{"compound": "Ba₃Ge₂(102)", "space_group": "P4₃2₁2, tetragonal", "system": "from the bulk band edges", "method": "ML-r²SCAN", "valence band maximum below the vacuum level [eV]": 2.2}
{"compound": "SnBiBSe₄(001)", "space_group": "P2₁, monoclinic", "system": "from the bulk band edges", "method": "ML-HSE06", "valence band maximum below the vacuum level [eV]": 5.4}
{"compound": "ScCsO₂(10-10)", "space_group": "P6₃/mmc, hexagonal", "system": "from the bulk band edges", "method": "ML-r²SCAN", "valence band maximum below the vacuum level [eV]": 3.2}
{"compound": "Ti₂GeO₆(30-1)", "space_group": "Cc, monoclinic", "system": "from the bulk band edges", "method": "ML-r²SCAN", "valence band maximum below the vacuum level [eV]": 8.2}
{"compound": "WLaSr₃N₅(111)", "space_group": "P2₁/c, monoclinic", "system": "from the bulk band edges", "method": "ML-r²SCAN", "valence band maximum below the vacuum level [eV]": 2.4}
{"compound": "In₄GeS₄(210)", "space_group": "Pa-3, cubic", "system": "from the bulk band edges", "method": "ML-HSE06", "valence band maximum below the vacuum level [eV]": 6.5}
{"compound": "bismuth phosphate(110)", "space_group": "P2₁/c, monoclinic", "system": "from the bulk band edges", "method": "ML-r²SCAN", "valence band maximum below the vacuum level [eV]": 7.7}
{"compound": "GdErIn2O6", "space_group": "Imm2", "system": "(010) surface, from the bulk band edges", "method": "ML-HSE06", "remark": "4f levels left out", "valence band maximum below the vacuum level [eV]": 7.3}
{"compound": "Mg2SiO4", "space_group": "Pbca", "system": "(011) surface, from the bulk band edges", "method": "ML-HSE06", "valence band maximum below the vacuum level [eV]": 6.9}
{"compound": "CdGa2S4", "space_group": "I41/amd", "system": "(110) surface, from the bulk band edges", "method": "ML-HSE06", "valence band maximum below the vacuum level [eV]": 7.4}
{"compound": "rubidium metasilicate(010)", "space_group": "P2₁/c, monoclinic", "system": "from the bulk band edges", "method": "ML-HSE06", "valence band maximum below the vacuum level [eV]": 4.5}
{"compound": "CoSrTe₂O₈(010)", "space_group": "Cmmm, orthorhombic", "system": "from the bulk band edges", "method": "ML-HSE06", "valence band maximum below the vacuum level [eV]": 6.7}